About these data: all values are estimated by a machine-learned model of the named method and are neither calculated nor measured. Some random noise has been added.

What does estimated HSE06 give for the complex binding energy (sum of the two neutral formation energies minus that of the neutral pair) of the Cl-on-O substitution in the first coordination shell of Zr at a site normally held by Ti in anatase TiO2? 1.1 eV.
Density functional theory with estimated HSE06 puts the defect-pair binding energy for a pair of adjacent defects in monolayer MoSe2 comprising one Al atom adsorbed on the sheet and an adsorbed Al atom (remark: all defects neutral) at about 2.93 eV.
At the estimated HSE06 level, the binding energy (neutral pair relative to its separate neutral parts, positive if bound) for the nearest-neighbour configuration of the Al_Ga substitutional defect and an interstitial Mo atom in GaN (P63mc) is 0.8 eV.
Note that the estimated HSE06 defect binding energy (pair and separate parts all uncharged, positive means bound) for the first-neighbour pair formed by the Cr_i defect and Cl at a site normally held by S in zinc-blende ZnS is 0.4 eV.
Based on estimated HSE06, the neutral-pair binding energy for In0.5Ga0.5As, with In and Ga in alternate (001) planes (the real alloy is mostly random) containing a single C atom replacing Ga and interstitial Ni as nearest neighbours is estimated at about 1.03 eV.
Within estimated HSE06, the binding energy (cost of moving the two defects far apart, all species neutral) for Zr at an interstitial site with one Mn atom in place of a host Zr atom as its nearest neighbour in ZrSiO4 (I41/amd) comes to 8.22 eV.
For reference, the estimated HSE06 pair binding energy for a single Sb atom replacing C with Ni occupying one Si site as its nearest neighbour in 3C-SiC (remark: all defects neutral) is 3.45 eV.
Q: What is the estimated HSE06 pair binding energy (neutral charge states, negative if unbound) for the Li-on-Ge substitution and an empty O lattice site on neighbouring sites in quartz-type GeO2? A: about 5.9 eV.
If estimated HSE06 is used for a single P atom replacing Ti directly beside Be on the Sr sublattice in SrTiO3, the resulting binding energy (energy released when two neutral defects form a neutral pair) is 1.1 eV.
Within estimated HSE06, the pair binding energy (energy of the isolated neutral defects minus that of the neutral pair) for the first-neighbour pair formed by a single O vacancy and Cd on the La sublattice in rhombohedral LaAlO3 comes to 3.9 eV.
In this work, the neutral-state binding energy for a vacancy left by a missing C atom directly beside Co on the Si sublattice in 3C-SiC at the estimated HSE06 level is 3.05 eV.
Applied to the nearest-neighbour pair of the Cl_i defect and the Co interstitial in wurtzite GaN, estimated HSE06 gives the pair binding strength (energy by which the neutral pair lies below its separate neutral constituents) as about 3.0 eV.
Within estimated HSE06, the association energy (energy released on pairing, with all species neutral) for a vacancy left by a missing W atom and P at a site normally held by W side by side in monolayer WS2 comes to 1.7 eV.
Entry for Ca at a site normally held by Zn paired with the Ni-on-Zn substitution at nearest-neighbour distance in ZnSe (F-43m): estimated HSE06 binding energy (neutral pair relative to its separate neutral parts, positive if bound) = 0.53 eV.
The estimated HSE06 result for the pair binding energy (neutral charge states, negative if unbound) of Mn substituting for Ca directly beside the Re_Ca substitutional defect in CaF2 (Fm-3m) is 1.1 eV.
This section concerns C on the O sublattice directly beside an extra O atom between lattice sites in wurtzite BeO (remark: all defects neutral), whose pair binding energy in estimated HSE06 is about 4.9 eV.
Estimated HSE06 puts the pair binding energy (energy of the isolated neutral defects minus that of the neutral pair) for Si at a site normally held by Te directly beside a single N interstitial in zinc-blende ZnTe at about 3.4 eV.
